crystal  space group  system  theory  remark  transition level ε(0/−1) measured from the VBM [eV]
Nb3Sb2Te5  I-43m  Te vacancy  ML-DD-RSH-CAM  further charges may be stable  0.80
CuZnAuI₄  I4̄, No. 82  V(I) center  ML-r²SCAN+rVV10 with HSE06 band edges  further charges may be stable  1.18
MgZnSe2  Cm  Fe on Mg's site  ML-r²SCAN+rVV10 with HSE06 band edges  further charges may be stable  2.95
Ba₂Ca(BO₃)₂  C2/m, No. 12  Si(B) center  ML-r²SCAN with HSE06 band edges  further charges may be stable  3.88
LiGaSe2  Pna21  Mg on Ga's site  ML-DD-RSH-CAM  further charges may be stable  0.79
Zn₈SSe₇  F4̄3m, No. 216  Se(Zn) center  ML-r²SCAN with HSE06 band edges  further charges may be stable  1.91
InSbS  Pm  Sb vacancy  ML-DD-RSH-CAM  further charges may be stable  0.83
PaVSiO₇  P2₁3, No. 198  v(Pa) center  ML-PBE0  further charges may be stable  2.37
BaSnF6  R-3  Al on Sn's site  ML-r²SCAN with HSE06 band edges  further charges may be stable  3.20
KBaYSi₂O₇  P2₁/c, No. 14  N(O) center  ML-r²SCAN with HSE06 band edges  further charges may be stable  2.58
Y₄Si₃S₁₂  P2₁/c, No. 14  V(Si) center  ML-r²SCAN+rVV10 with HSE06 band edges  further charges may be stable  1.80
TiSnO3  P21/m  N on O's site  ML-r²SCAN+rVV10 with HSE06 band edges  further charges may be stable  0.58
chalcopyrite ZnSiN₂  -  Co(Zn) center  ML-DD-RSH-CAM  further charges may be stable  4.49
HgCdTe₂  Pmn2₁, No. 31  Mg(Cd) center  ML-HSE06  further charges may be stable  1.23
BeGeP2  I-42d  C on P's site  ML-r²SCAN with HSE06 band edges  further charges may be stable  0.05
NdOCl  P4/nmm  Cu on Nd's site  ML-HSE06  further charges may be stable; 4f levels left out  1.56
MgGa₂Se₂S₂  R3̄m, No. 166  V(Se) center  ML-r²SCAN+rVV10 with HSE06 band edges  further charges may be stable  1.84
Ag₅InF₈  C2/m, No. 12  C(Ag) center  ML-r²SCAN with HSE06 band edges  further charges may be stable  2.41
Mg₄CdS₅  I4̄m2, No. 119  Mg(Cd) center  ML-r²SCAN with HSE06 band edges  further charges may be stable  4.05
Tl₂Ag₂GeTe₄  Fmm2, No. 42  V(Ag) center  ML-r²SCAN+rVV10 with HSE06 band edges  further charges may be stable  0.01
CaZn₂S₃  Imm2, No. 44  Na(Ca) center  ML-DD-RSH-CAM  further charges may be stable  1.07
BaLa₂O₄  Fd3̄m, No. 227  vanadium atom occupying a lanthanum lattice site  ML-r²SCAN with HSE06 band edges  further charges may be stable  4.12
Sr₂In₂O₅  Ima2, No. 46  N(O) center  ML-r²SCAN with HSE06 band edges  further charges may be stable  1.13
Mg3Se2S  Cc  As on S's site  ML-DD-RSH-CAM  further charges may be stable  2.37
AgGaSe2  I-42d  Fe on Ga's site  ML-r²SCAN+rVV10 with HSE06 band edges  further charges may be stable  0.99
K₂Ca₆Si₄O₁₅  P2/c, No. 13  Li(Ca) center  ML-HSE06  further charges may be stable  0.72
CO₂  P2₁/c, No. 14  Ti(C) center  ML-HSE06  further charges may be stable  6.24
MgCO₃  R3̄c, No. 167  Li(Mg) center  ML-HSE06  further charges may be stable  0.84
BeCdSi₂P₄  I4̄, No. 82  N(Cd) center  ML-r²SCAN with HSE06 band edges  further charges may be stable  1.05
MoTe₂  P6₃/mmc, No. 194  Fe(Mo) center  ML-HSE06  further charges may be stable  0.62
CdAlSbSe  Pmn2₁, No. 31  Mg(Al) center  ML-DD-RSH-CAM  further charges may be stable  0.11
Ta3Ni5Sb5  C2  C on Sb's site  ML-r²SCAN+rVV10 with HSE06 band edges  further charges may be stable  0.44